Machine-learning estimates, not calculations

Compound, System, Method, Remark, Result
polar orthorhombic HfO2, 1NN complex of the Li interstitial with one Ti atom in place of a host Hf atom, surrogate HSE06, shallow levels aren't counted, transition level above valence band (-1/-3) 5.97 eV
4H-SiC, first-neighbour pair formed by substitutional C on the Si site and Li substituting for Si, ML-predicted HSE06, shallow levels aren't counted, transition level above valence band (-1/-2) 1.42 eV